Estimated by a model fitted to DFT

compound	space group	system	functional	E_b (positive = bound) for (Cd_Hf–Sc_Hf)^{••} formed from Cd_Hf^{•} + Sc_Hf^{•} [eV]
monoclinic HfO2	P21/c	Cd on Hf's site next to Sc on Hf's site	ML-predicted DFT-HSE06	0.49